Estimates, from a fitted model

For each compound: ML-estimated bulk modulus [GPa]; ML-estimated thermal conductivity [W/(m K)]; ML-estimated volume per atom [Å³]; ML-estimated Young's modulus [gigapascals]
Ag₃.₉Cu₀.₁P₂Se₇ 30.9 0.33 23.8 28
CuRhTe₂ 78 12 20.9 68
Cr₂O₈PTa 135 4.4 11.15 220
As₁₂DySbSi₄V₃ 83 1.9 19.63 110
Pr3B5S2O18 98 2.6 11.29 110
Eu₂Ge₃Ni₈ 116 10 14.79 130
ErGa₂Pd₅ 142 26 15.63 150
LaMn₂Ni 66 4.0 18.89 67
CeO 131 15 16.16 180
MnO₄Ru 214 9 10.12 230
Ag7VS4Se2 50 0.27 20.7 36
As₂Ga₂Na 44.2 3.1 22.2 61
MnNiReRu 243 37 12.98 350
CuNiS₂ 90 7.4 16.15 74
In₁₃Rh₁₁Sm₂ 132 23 18.38 150
MgV2H2SeO10 48.6 2.1 11.79 80
Mg16C9N10 84 9 12.94 100
Ba₃Mo₂O₉ 66 2.0 15.16 67
Ca0.36Mn0.002Mg0.987Fe0.01C2.641O6 72 4.5 11.51 80
HfNi₂Sb 155 11 15.26 150
Li₄TeO₄.₉₅S₀.₀₅ 85 2.6 9.29 130
AsF₈La 30.2 1.5 15.10 38
R-3 Ca₀.₄₁Mg₀.₉₈₇Fe₀.₀₁Mn₀.₀₀₂C₂O₆.₅₉₁ 69 5.0 11.53 79
AlCr₂O 140 8 11.66 200